# Neural-network predictions for real and hypothetical materials (not first-principles results)

With ML-DFT-r2SCAN, we obtain for CaYAu2 in P4/mmm a bulk modulus of 72 GPa.
Calculations on MgCoGaO4 in P4122 with ML-DFT-r2SCAN yield a bulk modulus of 204 GPa.
Calculations on Al5 B10 C1 Ta2 in #156 with ML-r²SCAN+rVV10 yield a bulk modulus of 208 GPa.
With ML-r²SCAN+U, we obtain for Ni2 O16 P1 Ti2 V3 in #1 a bulk modulus of 124 GPa.
With ML-DFT-r2SCAN, we obtain for Ir6 O27 Pb10 in #160 a bulk modulus of 143 GPa.
Calculations on Gd3 Hf1 Ir2 O10 in #162 with ML-DFT-r2SCAN yield a bulk modulus of 189 GPa.
With ML-DFT-r2SCAN, we obtain for NbRhPtCu in I-4m2 a bulk modulus of 243 GPa.
With ML-r²SCAN+rVV10, we obtain for Bi4 La1 Rb5 Te10 in #63 a bulk modulus of 29.1 GPa.
With ML-DFT-r2SCAN, we obtain for As1 Hf4 Sn3 Te4 in #51 a bulk modulus of 79 GPa.
With ML-DFT-r2SCAN, we obtain for Hf4 Ru5 Ta5 Zr6 in #139 a bulk modulus of 156 GPa.
With ML-DFT-r2SCAN, we obtain for B1 O5 Sb1 Sr1 in #144 a bulk modulus of 123 GPa.
With ML-DFT-r2SCAN, we obtain for Ce1 Hf3 Mg1 N6 in #36 a bulk modulus of 202 GPa.
With ML-DFT-r2SCAN, we obtain for Be2 Er3 N11 P4 in #100 a bulk modulus of 169 GPa.
With ML-r²SCAN+U+rVV10, we obtain for Mo1 O4 Pb1 in #198 a bulk modulus of 42.1 GPa.
With ML-DFT-r2SCAN, we obtain for Ag2 Bi1 Sc1 Se4 in #10 a bulk modulus of 63 GPa.
Calculations on NaPr2NbO6 in P21/c with ML-DFT-r2SCAN yield a bulk modulus of 116 GPa.
Calculations on Cd4 Dy1 Pt8 in #139 with ML-DFT-r2SCAN yield a bulk modulus of 163 GPa.
Calculations on Au1 C2 Nb4 Sn1 in #187 with ML-DFT-r2SCAN yield a bulk modulus of 187 GPa.
With ML-r²SCAN+rVV10, we obtain for La3 S6 Sb1 in #11 a bulk modulus of 57 GPa.
Calculations on O12 P4 Tb1 Tl1 in #4 with ML-DFT-r2SCAN yield a bulk modulus of 50.0 GPa.
With ML-r²SCAN+rVV10, we obtain for Au4 Mg3 Ta5 in #123 a bulk modulus of 134 GPa.
With ML-DFT-PBEsol, we obtain for Ac4 Ni1 S4 Sr1 in #63 a bulk modulus of 65 GPa.
Calculations on Co4 Cu3 Sb7 Sr3 Ti4 in #2 with ML-DFT-r2SCAN yield a bulk modulus of 83 GPa.
With ML-r²SCAN+rVV10, we obtain for La4 Na3 S8 in #194 a bulk modulus of 43.9 GPa.